Estimated by a model fitted to DFT

crystal; functional; remark; result
Ce(001) coating on CrB-structured VB(101); estimated r²SCAN+rVV10; this method has passed no lab check, and failed one on pairs that react; interface separation energy 3.5 J/m2
CuAl2(101) (I4/mcm)/AlInN2(100) (Pmc21) [wurtzite (11-20)]; estimated r²SCAN+rVV10; this method failed a lab check: work of separation; work of separation per unit area 2.3 J/m2
Pm-3m YPt3(111) on P6222 NbGe2(0001); estimated r²SCAN+rVV10; -; work of separation per unit area 3.4 J/m2
GdTaO4(001) (P2/c)/BN(110) (F-43m); estimated r²SCAN+rVV10; -; work of separation per unit area 1.4 J/m2
NbRh3(111) (Pm-3m)/MoTe2(0001) (P63/mmc); estimated r²SCAN+rVV10; this method failed a lab check: work of separation; work of separation per unit area 1.7 J/m2
HgPo(100) (Fm-3m)/FeAl3Si2(001) (Pbcn); estimated r²SCAN+rVV10; -; work of separation per unit area 1.7 J/m2
PaAs2(001) (P4/nmm)/Mg(0001) (P63/mmc); estimated r²SCAN+rVV10; -; work of separation per unit area 1.3 J/m2